These calculated values have been blurred a little, so none is exact.

In approximate HSE06, the charge-state transition level (0/+1) under the CBM associated with the Al_Hf–Ti_Hf complex in o-hafnium oxide (Pca21) (remark: the host may rearrange around Al_Hf–Ti_Hf(+1)) is 5.67 eV.
Density functional theory with approximate r2SCAN+rVV10 with HSE06 band edges puts the valence band offset ΔE_v (positive if lower in ZnTiO3) for ZnSiO3(100)/ZnTiO3(0001) at -0.25 eV.
Approximate r2SCAN+rVV10 with HSE06 band edges predicts the conduction band offset ΔE_c (positive if lower in HfSe2) for a vertical MoSSe/HfSe2 heterostructure of monolayers to be about 1.14 eV.
Approximate HSE06 | Fe in place of Ga or In at the interface of In0.25Ga0.75N on GaN(0001) (2.85×10¹⁴ per cm²) (remark: a nearly equal site gives another shift) | segregation energy from bulk GaN | -0.08 eV
Note that the approximate HSE06 shift in band alignment of germanium with respect to Si0.25Ge0.75 for O_i at the Ge/Si0.25Ge0.75(001) heterointerface (1.59 × 10¹⁴ atoms per square centimeter) (remark: the alloy is an ordered stand-in) is about -0.1 eV.
For B on C's site next to Sc on Si's site in 4H-SiC (P63mc) (remark: B_C–Sc_Si(+3) can rearrange into a lower defect; B_C–Sc_Si(+3) has rearranged away from the named sites; B_C–Sc_Si can rearrange into a lower defect), the metastable charge-state transition level (+2/+3) under the CBM expected from approximate HSE06 is about 2.65 eV.
Density functional theory with approximate HSE06 puts the migration energy along [0 0 1] for H_i diffusion in trigonal silica (SiO2) (P3221, α-quartz, charge state -1) at 0.0 eV.
For Hf on Ge's site next to Hf on Ge's site in α-quartz GeO2 (P3121), the association energy for neutral pair from neutral constituents (positive if bound) expected from approximate HSE06 is -0.1 eV.
